Values estimated by a neural network for materials that may not exist (not calculations)

LaAg4Au (C2/m, #12) by ML-DFT (r2SCAN) => smallest eigenvalue of the unscreened plasma frequency tensor 3.51 eV
Ba2AgMg3Ga4 (P-4m2, #115) by ML-DFT (r2SCAN) => average elastic wave velocity vm 2.37 km/s
KNaNiW2O8 (Cm) by ML-r2SCAN+U => elastic stiffness constant C66 30.4 GPa
Y6SiNi16Sn (R3m, #160) by ML-DFT (r2SCAN) => elastic stiffness constant C13 98 GPa
Ba18Si12O35 (P1, #1) by ML-DFT (r2SCAN) => Young's modulus 91 GPa
CdGaPO (P-3) by ML-r2SCAN+rVV10 => predicted minimum direct band gap 0.89 eV
PdGe5 (C2/m, #12) by ML-DFT (r2SCAN) => predicted Eg^SOC 0.00 eV
C3H9N9O (P21, #4) by ML-hybrid DFT (HSE06) => predicted direct band gap with SOC 5.02 eV